| crystal | method | remark | interfacial work of separation [J m⁻²] |
|---|---|---|---|
| stannite Cu2CdSnTe4(101)/cubic GaAs(110) | ML-r2SCAN+rVV10 | this method failed a lab check | 0.66 |
| hexagonal GaS(0001)/tetragonal InGaSb2(100) [zincblende (110)] | ML-r2SCAN+rVV10 | this method failed a lab check | 0.18 |
| Fd-3m MgAl2O4(110) on R-3m TlBiTe2(0001) | ML-r2SCAN+rVV10 | this method failed a lab check | 0.42 |
| monoclinic LaVO4(001)/monoclinic TiO(201) | ML-r2SCAN+rVV10 | this method failed a lab check | 2.04 |
| trigonal SiTe2(0001)/rhombohedral RbPrSe2(0001) | ML-r2SCAN+rVV10 | this method failed a lab check | 0.29 |
| hexagonal CrSi2(10-10)/cuprite Cu2O(110) | ML-r2SCAN+rVV10 | this method failed a lab check | 3.09 |
| Fm-3m Ag(110) on Fd-3m ZnFe2O4(110) | ML-r2SCAN+rVV10 | this method failed a lab check | 1.20 |
| orthorhombic FeAl3Si2(001)/matlockite-type PbBrF(001) | ML-r2SCAN+rVV10 | this method failed a lab check | 0.58 |
| cubic KTaO3(110)/cubic Ge(110), coincidence cell 3 | ML-r2SCAN+rVV10 | this method failed a lab check | 1.12 |
| tetragonal Hf5Te4(110)/hexagonal YCu5(10-10) | ML-r2SCAN+rVV10 | this method failed a lab check | 1.70 |
| orthorhombic NiFe2O4(011) [spinel (111)]/vacancy-ordered double perovskite Cs2ZrCl6(111), coincidence cell 2 | ML-r2SCAN+rVV10 | this method failed a lab check | 0.39 |
| fcc Pb(100)/rhombohedral Ca2PI(10-14), coincidence cell 4 | ML-r2SCAN+rVV10 | this method failed a lab check | 0.61 |